Machine-learning estimates for possibly hypothetical materials.

formula, symmetry, case, theory, workfunction [eV]
Fe20Ge3B6, "Fm-3m, cubic", (3 3 1) face, ML-r²SCAN, 4.47